Source of all values: a machine-learned model estimating the named method's output, not calculations or measurements. Some random noise has been added.

Modelling the In_Si substitutional defect at the boundary between Si(001) and a film of HfMo2 (remark: an idealized interface) with ML-estimated r2SCAN, one finds that the segregation energy (energy change on moving the dopant from inside the semiconductor to its most stable interface site) is -1.8 eV.
The short answer is that the ML-estimated r2SCAN interface segregation energy for Hf (hcp) on Si(001) with the H_i defect at the interface (remark: an idealized interface) is -1.84 eV.
Within ML-estimated r2SCAN, the dopant segregation energy (best interface site relative to the semiconductor interior, negative if the interface is preferred) for one Pd atom in an interstitial position where Ta (bcc) meets Si(110) (remark: an idealized interface) comes to about -2.40 eV.
We report the ML-estimated r2SCAN dopant segregation energy (positive if the dopant prefers the semiconductor interior to every interface site) for the Cr3Ga/Si(001) interface with an interstitial F atom (remark: an idealized interface) as about -1.9 eV.
ML-estimated r2SCAN | N on a host lattice site located at the Si(110)/HfGe (FeB type) boundary (remark: an idealized interface) | solute segregation energy (energy with the dopant at its preferred interface site less that with it in the semiconductor) | -3.70 eV
For the best-site segregation energy (interface minus semiconductor interior) for one Ni atom in an interstitial position at the buried interface of Nb-covered Ge(001) (remark: an idealized interface), the ML-estimated r2SCAN value is -1.71 eV.
Within the ML-estimated r2SCAN approximation, the segregation energy (minimum dopant energy over interface sites minus its energy within the semiconductor) for an interstitial H atom at the interface that SiGe(001) forms with NbGa3 (relaxed from COD 8107412) (remark: an idealized interface) takes the value -1.4 eV.
Result for an interstitial B atom at the interface that Ge(110) forms with Rh (remark: an idealized interface), ML-estimated r2SCAN level, best-site segregation energy (interface minus semiconductor interior): -3.5 eV.
The value we adopt for the ML-estimated r2SCAN interfacial segregation energy of an interstitial Sc atom placed at the NiSi-on-Ge(001) interface (remark: an idealized interface) is -2.2 eV.
For reference, the ML-estimated r2SCAN minimum segregation energy (interface minus semiconductor interior, at the most favourable site) for a substitutional Sn atom at the Si(111) face beneath a layer of TiN (remark: an idealized interface) is -1.1 eV.
As for a single Te atom replacing Si at the junction of amorphous In0.8Nb0.2O1.7 and Si(001) (remark: an idealized interface; a learned potential made the glass), the segregation energy (minimum dopant energy over interface sites minus its energy within the semiconductor) with ML-estimated r2SCAN comes out at -2.2 eV.
[ML-estimated r2SCAN] The minimum segregation energy (interface minus semiconductor interior, at the most favourable site) for one Ti atom in an interstitial position where amorphous Hf0.5Zr0.5O1.45N0.36 meets Si(001) (remark: an idealized interface; a learned potential made the glass) is -2.5 eV.
Modelling the Fe interstitial at the Ni2Ge/Ge(001) interface (remark: an idealized interface) with ML-estimated r2SCAN, one finds that the best-site segregation energy is -2.8 eV.
The value we adopt for the ML-estimated r2SCAN segregation energy (negative when the best interface site is more stable than a site inside the semiconductor) of substitutional Be on the Ge site located at the Ge(001)/Ni2Si boundary (remark: an idealized interface) is -0.89 eV.
Within ML-estimated r2SCAN, the bulk-to-interface transfer energy (dopant energy at the best interface site minus that in the semiconductor) for one Cu atom in an interstitial position at the boundary between SiGe(001) and a film of Ag (remark: an idealized interface) comes to -0.8 eV.
The ML-estimated r2SCAN number for the interfacial segregation energy of an interface between Bi and Ge(111) containing S on a host lattice site (remark: an idealized interface) is -1.3 eV.
